Machine-learning estimates, not calculations

[estimated r2SCAN] Al2O3 (C2/m), strontium hopping via vacancies, θ-phase, on Al's site, paired with a vacancy of Al, charge -4: hopping barrier for long-range diffusion = 2.99 eV
[ML-estimated r2SCAN] MgO (Fm-3m), Al migration by the interstitial mechanism, rock-salt, charge -1: migration barrier = 1.17 eV
[ML-estimated r2SCAN] Ge, Te(i)(+2), diamond-cubic: migration barrier = 1.49 eV
[estimated r2SCAN] 4H-carborundum (P6₃mc, #186), interstitial vanadium diffusion, q = +2: migration barrier = 3.07 eV
[estimated r2SCAN] ZrO2 (P21/c), +2 state of Re in interstitial configuration, monoclinic: kinetic barrier to long-range diffusion = 3.26 eV
[ML-estimated r2SCAN] Si2N2O, Nb interstitial with charge 0, orthorhombic: energy barrier for diffusion (excluding formation) = 0.69 eV
[ML-HSE06] La2O3 (P-3m1), Ta migration by the interstitial mechanism, hexagonal, charge +4: migration barrier = 1.83 eV
[estimated HSE06] ZnSe, Lu on interstitial sites carrying total charge +3, zinc-blende: migration energy = 1.36 eV
[ML-predicted HSE06] CdTe, Mn interstitial, q = +2, zinc-blende: long-range migration barrier = 0.61 eV
[ML-estimated r2SCAN] LiTaO3 (R3c), Si migration by the vacancy mechanism, rhombohedral, on O's site, paired with a vacancy of O, charge 0: hopping barrier for long-range diffusion = 2.77 eV
[ML-estimated HSE06] diamond-cubic Si (Fd-3m), vacancy-mediated vanadium diffusion on the Si sublattice, q=+2: migration barrier = 1.91 eV
[estimated r2SCAN] CoSi2 (Fm-3m), Re_Si–V_Si pair, fluorite-type: hopping barrier for long-range diffusion = 2.44 eV
[surrogate HSE06] bixbyite Sc2O3, interstitial Sb in the -1 charge state: long-range migration barrier = 1.24 eV
[ML-predicted r2SCAN] AlN (P63mc), Hf migration by the interstitial mechanism, wurtzite, charge +2: activation energy for migration = 2.11 eV
[ML-HSE06] zinc-blende InP, interstitially diffusing Mo, q = +4: migration barrier = 1.98 eV
[ML-predicted r2SCAN] YF3, Zr interstitial carrying total charge +4, orthorhombic: migration barrier = 2.39 eV
[surrogate r2SCAN] BeO, substitutional Sr on the Be sublattice diffusing with a Be vacancy carrying total charge -2, wurtzite: kinetic barrier to long-range diffusion = 2.56 eV
[ML-HSE06] diamond, Cl on C moving with a neighbouring V_C [+1]: migration barrier = 7.54 eV
[ML-predicted HSE06] In2O3, interstitial H atoms in the +1 charge state, bixbyite: migration barrier = 0.79 eV
[ML-predicted HSE06] BAs (F-43m), Ag on the B site paired with a B vacancy carrying total charge +1, zinc-blende: migration energy = 3.39 eV
[surrogate r2SCAN] Ag, F_i, fcc: rate-limiting migration barrier = 0.32 eV
[ML-estimated HSE06] YOF (R-3m), vacancy-mediated Ti_Y (V_Y partner), q = -2, rhombohedral: rate-limiting migration barrier = 3.04 eV
[estimated r2SCAN] TiO2 (P42/mnm), P on interstitial sites, q = +3, rutile: kinetic barrier to long-range diffusion = 1.38 eV
[ML-estimated r2SCAN] TaC (Fm-3m), F on interstitial sites, rock-salt: long-range migration barrier = 1.33 eV
[ML-predicted HSE06] zinc-blende AlAs, P_int carrying total charge -1: migration energy = 0.98 eV
[ML-predicted HSE06] WS2, interstitial As, q = +3, bulk 2H: kinetic barrier to long-range diffusion = 1.28 eV
[estimated r2SCAN] In0.5Ga0.5As, with In and Ga in alternate (001) planes (the real alloy is mostly random), interstitial Mo atom with charge +4: diffusion barrier = 1.38 eV
[ML-estimated r2SCAN] ZnTe (F-43m), H migration by the interstitial mechanism, zinc-blende, charge -1: migration barrier = 0.86 eV
[ML-predicted HSE06] GaP, La on Ga moving with a neighbouring V_Ga, q = -3, zinc-blende: migration enthalpy = 2.51 eV
[ML-estimated r2SCAN] HfSiO4 (I41/amd), diffusing Au interstitials, q = +3, zircon-type: migration barrier = 0.91 eV
[ML-predicted HSE06] GaSb, interstitial Pd atom with charge +2, zinc-blende: migration enthalpy = 0.58 eV
[ML-r2SCAN] HfO2 (Pca21), interstitial nitrogen diffusion, polar orthorhombic, charge -1: migration enthalpy = 0.91 eV